Rough figures, taken from calculations and perturbed at random

approximate HSE06 run on monoclinic ordered Hf₀.₅Zr₀.₅O₂ [Pc, monoclinic], Al incorporated on the Hf sublattice complexed with Ta incorporated on the Hf sublattice, an ordered alloy (remark: some electrons of Al_Hf–Ta_Hf(-4) may be the host's own; Al_Hf–Ta_Hf(-4) may not be converged; some electrons of Al_Hf–Ta_Hf(-5) may be the host's own; Al_Hf–Ta_Hf(-5) may not be converged) finished: (4-/5-) level relative to the valence band maximum = 5.94 eV
approximate HSE06 run on wurtzite beryllia, Li incorporated on the Be sublattice complexed with Li incorporated on the Be sublattice finished: (-/2-) level relative to the valence band maximum = 1.54 eV
approximate HSE06 run on orthorhombic hafnium dioxide [Pca2₁, orthorhombic], Mg incorporated on the Hf sublattice complexed with Sr incorporated on the Hf sublattice (remark: the host may rearrange around Mg_Hf–Sr_Hf(0); the host may rearrange around Mg_Hf–Sr_Hf(-2)) finished: (0/2-) level relative to the valence band maximum = 1.16 eV
approximate HSE06 run on C [Fd-3m], C vacancy finished: (2+/+) level relative to the valence band maximum = 0.36 eV
approximate HSE06 run on bixbyite indium sesquioxide, Mo incorporated on the In sublattice complexed with Sn incorporated on the In sublattice (remark: at or just beyond a band edge in HSE06) finished: (2+/+) level relative to the valence band maximum = 2.86 eV
approximate HSE06 run on aluminium nitride, Si incorporated on the Al sublattice complexed with Zr incorporated on the Al sublattice finished: (+/0) level relative to the valence band maximum = 4.19 eV
approximate HSE06 run on 2H-tungsten(IV) selenide, Nb incorporated on the W sublattice complexed with P incorporated on the Se sublattice finished: (-/2-) level relative to the valence band maximum = 1.18 eV
approximate HSE06 run on beta-gallia [C2/m, monoclinic], Zr incorporated on the Ga sublattice complexed with a Ga vacancy (remark: Zr_Ga–v_Ga(+2) can rearrange into a lower defect; the host may rearrange around Zr_Ga–v_Ga(+2); the host may rearrange around Zr_Ga–v_Ga(+1); Zr_Ga–v_Ga can rearrange into a lower defect) finished: (2+/+) level relative to the valence band maximum = 0.86 eV
approximate HSE06 run on A-type lanthanum(III) oxide, Ge incorporated on the La sublattice complexed with an O vacancy finished: (+/-) level relative to the valence band maximum = 4.1 eV
approximate HSE06 run on baddeleyite (zirconium oxide), Mg incorporated on the Zr sublattice complexed with N incorporated on the O sublattice finished: (3+/2+) level relative to the valence band maximum = 1.69 eV
approximate HSE06 run on 4H-carborundum [P6₃mc, hexagonal], Si vacancy complexed with a H interstitial defect (remark: v_Si–H_i(+1) can rearrange into a lower defect; v_Si–H_i can rearrange into a lower defect; at or just beyond a band edge in HSE06) finished: (+/0) level relative to the valence band maximum = 0.02 eV
approximate HSE06 run on elemental silicon, Au at a substitutional site complexed with In at a substitutional site (remark: at or just beyond a band edge in HSE06) finished: (2+/+) level relative to the valence band maximum = -0.47 eV
approximate HSE06 run on alpha-aluminium oxide, Mg incorporated on the Al sublattice complexed with N incorporated on the O sublattice (remark: Mg_Al–N_O(+4) can rearrange into a lower defect; Mg_Al–N_O(+4) may not be converged) finished: (4+/3+) level relative to the valence band maximum = -0.07 eV
approximate HSE06 run on low quartz (silicon dioxide), N incorporated on the O sublattice complexed with a Li interstitial defect finished: (+/0) level relative to the valence band maximum = 2.2 eV
approximate HSE06 run on zinc(II) oxide, Li incorporated on the Zn sublattice complexed with S incorporated on the O sublattice (remark: Li_Zn–S_O(+5) can rearrange into a lower defect; Li_Zn–S_O(+5) may not be converged; Li_Zn–S_O(+3) has rearranged away from the named sites; Li_Zn–S_O(+3) may not be converged) finished: (5+/3+) level relative to the valence band maximum = -0.35 eV
approximate HSE06 run on wurtzite GaN [P63mc], Fe on Ga's site next to a vacancy of Ga finished: (+/0) level relative to the valence band maximum = 1.14 eV
approximate HSE06 run on cubic calcium difluoride [Fm3̄m, cubic], Na incorporated on the Ca sublattice complexed with O incorporated on the F sublattice (remark: the host may rearrange around Na_Ca–O_F(+1); the host may rearrange around Na_Ca–O_F(0)) finished: (+/0) level relative to the valence band maximum = 2.01 eV
approximate HSE06 run on cubic Y2O3 [Ia-3], N on O's site next to N on O's site (remark: N_O–N_O(+4) may not be converged; the host may rearrange around N_O–N_O(+4)) finished: (4+/3+) level relative to the valence band maximum = 0.98 eV